Properties predicted by machine learning for possibly hypothetical materials.

[ML-HSE06] ordered Ga₀.₂₅Al₀.₇₅N (space group Pmn2₁), tantalum substitutional on nitrogen (remark: further charges may be stable): acceptor level (0/1-) below E_c = 1.17 eV
[ML-HSE06] Cu₂HgSiTe₃S (space group Cm), phosphorus substitutional on silicon (remark: further charges may be stable): acceptor level (0/1-) below E_c = 0.02 eV
[ML-HSE06] Sr₄Nb₂O₉ (space group P6₃/m), tungsten substitutional on niobium (remark: further charges may be stable): acceptor level (0/1-) below E_c = 1.00 eV
[ML-r2SCAN+rVV10 with HSE06 band edges] Bi2Te3 (space group R-3m), Sn on Bi's site (remark: further charges may be stable): acceptor level (0/1-) below E_c = 0.75 eV
[ML-HSE06] Ag2CdSnS4 (space group I-42m), Er on Sn's site (remark: further charges may be stable; 4f levels left out): acceptor level (0/1-) below E_c = 1.15 eV
[ML-HSE06] BaCu(CO₃)₂ (space group R-3c), oxygen vacancy (remark: further charges may be stable): acceptor level (0/1-) below E_c = 0.54 eV
[ML-HSE06] Cu₂HgSiTe₂Se₂ (space group C2), phosphorus substitutional on selenium (remark: further charges may be stable): acceptor level (0/1-) below E_c = 0.79 eV
[ML-DD-RSH-CAM] Al₃In₃H₁₀C₁₄N₈ (space group I-42d), nitrogen vacancy (remark: further charges may be stable): acceptor level (0/1-) below E_c = 1.24 eV